{"formula": "hexagonal CuKMnSe4Zr6", "sg": "P-62m, hexagonal", "xc": "ML-r²SCAN", "longitudinal sound velocity [km/s]": 4.56}
{"formula": "monoclinic N4Sn6", "sg": "P2_1/c, monoclinic", "xc": "ML-r2SCAN+D4", "volume [Å^3/atom]": 20.4}
{"formula": "orthorhombic GeIn", "sg": "Cmcm, orthorhombic", "xc": "ML-r²SCAN", "magnetic moment [Bohr magnetons per atom]": 0.000}
{"formula": "tetragonal Hf3Se2Si4", "sg": "I4/mmm, tetragonal", "xc": "ML-r2SCAN+rVV10", "ρ·λ [×10⁻¹⁶ Ω m²]": 27.1}
{"formula": "hexagonal Ag3Au2La", "sg": "P6/mmm, hexagonal", "xc": "ML-r²SCAN", "second-order elastic constant C13 [GPa]": 75}
{"formula": "hexagonal Os6P4Ta", "sg": "P-6m2, hexagonal", "xc": "ML-r²SCAN", "maximum local spin magnetic moment μ_spin within a sphere [μ_B]": 0.42}
{"formula": "monoclinic Bi4Pd3Rh2", "sg": "P2_1/m, monoclinic", "xc": "ML-r²SCAN", "colour parameter L*": 79.6}
{"formula": "cubic AlGeLi", "sg": "F-43m, cubic", "xc": "ML-r2SCAN shifted to the HSE06 gap", "ideal solar cell efficiency η (thickness L = 0.5 μm, direct absorption) [%]": 0.0}
{"formula": "Ca6Mg2Au", "sg": "Immm", "xc": "ML-r²SCAN", "volume [Å^3/atom]": 34.4}
{"formula": "hexagonal Mg2N6TaV3", "sg": "P6_3/mmc, hexagonal", "xc": "ML-r²SCAN", "Young modulus [GPa]": 504}
{"formula": "Yb12Nb12B3Cl44", "sg": "Pmc21", "xc": "ML-r²SCAN", "F_vib(298 K) [meV atom⁻¹]": -19}
{"formula": "Rb2Tl3InBr6", "sg": "C2/m", "xc": "ML-r2SCAN+rVV10", "predicted smallest direct band-gap energy Eg,dir [eV]": 2.61}